{"compound": "Rb2KAg3Bi2", "space_group": "R-3m, No. 166", "method": "ML-r2SCAN+rVV10", "vibrational free energy (200 K) [meV/atom]": -37}